Learned estimates of DFT results.

With ML-RPBE, we obtain for the (111) surface of OsCo3 in Pm-3m a N adsorption energy (RPBE) of -0.6 eV.
Calculations on a (0001) slab of mercury niobium telluride (HgNb$_{6}$Te$_{8}$) in P-3, #147 with ML-BEEF-vdW, on RPBE's structures yield an energy of adsorption E$_{ad}$ of oxygen at the BEEF-vdW level of -1.1 eV.
Calculations on a (201) slab of Sc-Au-Sn compound Sc$_{2}$Au$_{2}$Sn in P4/mbm, #127 with an ML model of the study of adsorption in HSE06+D4 (starting from r2SCAN+rVV10's structures) yield a ΔE$_{ads}$ of H (HSE06-D4) of -0.6 eV.
With ML-RPBE, we obtain for the (0001) surface of Mn2BS in P63/mmc a N adsorption energy (RPBE) of -0.1 eV.
Calculations on a (121) slab of Ce-Ag-Sn compound Ce$_{3}$Ag$_{4}$Sn$_{4}$ in Immm, #71 with ML-BEEF-vdW, on RPBE's structures yield an energy of adsorption E$_{ad}$ of oxygen at the BEEF-vdW level of -1.8 eV.
Calculations on a (001) slab of Mo-Zr compound Mo$_{3}$Zr$_{2}$ in I4/mmm, #139 with ML-RPBE yield an O adsorption energy (RPBE) of -2.2 eV.
Calculations on a (011) slab of ruthenium osmium fluoride (Ru$_{3}$OsF$_{4}$) in Pm, #6 with ML-RPBE yield a H adsorption energy (RPBE) of -0.5 eV.
With ML-RPBE, we obtain for a (010) slab of Ag$_{2}$MgSnSe$_{2}$S$_{2}$ in Pc, #7 a RPBE-calculated adsorption energy E$_{ads}$ for OH of 0.7 eV.
With ML-RPBE, we obtain for a (131) slab of vanadium iron boride (VFeB$_{3}$) in Cmcm, #63 a H adsorption energy (RPBE) of -0.4 eV.
With ML-DFT-r2SCAN, we obtain for a (001) slab of tungsten molybdenum nitride (WMoN) in P4/nmm, #129 a H adsorption energy (r2SCAN) of -0.4 eV.
With ML-BEEF-vdW, on RPBE's structures, we obtain for a (0001) slab of tin bromide (SnBr) in R-3m, #166 an energy of adsorption E$_{ad}$ of chlorine at the BEEF-vdW level of 0.5 eV.
With ML-DFT-r2SCAN, we obtain for a (010) slab of Sr-Co compound SrCo in Cmcm, #63 a H adsorption energy (r2SCAN) of -0.6 eV.
Calculations on a (10-10) slab of Ca-Ni-Pt compound CaNiPt$_{4}$ in P-6m2, #187 with ML-RPBE yield a H adsorption energy (RPBE) of -0.7 eV.
With ML-RPBE, we obtain for the (113) surface of Nd7Ni6Si2Sn in P-4m2 a N adsorption energy (RPBE) of -1.4 eV.
With ML-BEEF-vdW, on RPBE's structures, we obtain for a (10-12) slab of Mn-Fe compound Mn$_{2}$Fe$_{7}$ in P-3m1, #164 a CO adsorption energy (BEEF-vdW) of -1.7 eV.
Calculations on a (21-30) slab of barium vanadium oxide (Ba$_{5}$V$_{3}$O$_{13}$) in P6$_{3}$/m, #176 with an ML model of the study of adsorption in HSE06 (starting from r2SCAN's structures) yield a HSE06 adsorption energy of OH of 0.7 eV.
With ML-RPBE, we obtain for a (010) slab of Au-Hf-Ti compound AuHf$_{3}$Ti$_{4}$ in Pmmm, #47 a RPBE-calculated adsorption energy E$_{ads}$ for CH$_{3}$ of -0.1 eV.
Calculations on a (010) slab of lanthanum nickel silicide (LaNiSi$_{2}$) in Cmcm, #63 with ML-DFT-r2SCAN yield a ΔE_H$_{2}$O* (r2SCAN) of -0.8 eV.
Calculations on a (10-14) slab of iron sulfide (Fe$_{3}$S$_{2}$) in R32, #155 with ML-DFT-r2SCAN yield a ΔE_CO* (r2SCAN) of -1.3 eV.
With ML-BEEF-vdW, on RPBE's structures, we obtain for a (001) slab of B$_{2}$MgAlGe$_{2}$ in P-4m2, #115 an energy of adsorption E$_{ad}$ of hydrogen at the BEEF-vdW level of -0.2 eV.
With ML-RPBE, we obtain for a (110) slab of Ir-In-Ga compound Ir$_{3}$InGa$_{2}$ in P4/mmm, #123 a RPBE-calculated adsorption energy E$_{ads}$ for NH$_{2}$ of 0.2 eV.
With an ML model of the study of adsorption in HSE06+D4 (starting from r2SCAN's structures), we obtain for a (100) slab of La$_{5}$Al$_{7}$Ni$_{3}$Ag$_{6}$Pt$_{3}$ in Cmm2, #35 a ΔE$_{ads}$ of O (HSE06-D4) of -2.3 eV.
With ML-DFT-r2SCAN, we obtain for a (11-20) slab of O$_{2}$RhNi in R3m, #160 a ΔE_OOH* (r2SCAN) of 3.1 eV.
Calculations on a (001) slab of lead scandium oxide (Pb$_{7}$Sc$_{23}$O$_{40}$) in C2/m, #12 with ML-RPBE yield an O adsorption energy (RPBE) of 0.7 eV.
With ML-RPBE, we obtain for a (111) slab of Sr-Rh-Zn compound Sr$_{4}$Rh$_{3}$Zn in Pmm2, #25 a N adsorption energy (RPBE) of -0.4 eV.
With ML-RPBE, we obtain for the (11-20) surface of Er2Rh9Ga3 in R-3m a RPBE-calculated adsorption energy E$_{ads}$ for OH of -0.8 eV.
Calculations on a (100) slab of Ti-Nb-Au compound Ti$_{4}$Nb$_{13}$Au$_{3}$ in C2/m, #12 with an ML model of the study of adsorption in HSE06+D4 (starting from r2SCAN's structures) yield a ΔE$_{ads}$ of H (HSE06-D4) of -1.2 eV.
Calculations on a (001) slab of Sr$_{4}$Sb$_{2}$O in I4/mmm, #139 with an ML model of the study of adsorption in HSE06 (starting from r2SCAN's structures) yield a HSE06 adsorption energy of CO of -0.4 eV.
Calculations on a (10-11) slab of zirconium tungsten silicide (Zr$_{3}$W$_{3}$Si$_{2}$) in R32, #155 with an ML model of the study of adsorption in HSE06 (starting from r2SCAN's structures) yield a HSE06 adsorption energy of NH$_{3}$ of -1.3 eV.
Calculations on the (010) surface of MnGeTe3 in C2/m with an ML model of the study of adsorption in HSE06+D4 (starting from r2SCAN's structures) yield a ΔE$_{ads}$ of H (HSE06-D4) of 0.3 eV.
Calculations on a (013) slab of Nb-W-Mo compound NbW$_{2}$Mo in Immm, #71 with an ML model of the study of adsorption in HSE06 (starting from r2SCAN's structures) yield a HSE06 adsorption energy of H of -1.0 eV.
Calculations on a (11-20) slab of strontium gallium nitride (SrGaN) in P3m1, #156 with ML-DFT-r2SCAN yield a H adsorption energy (r2SCAN) of -0.8 eV.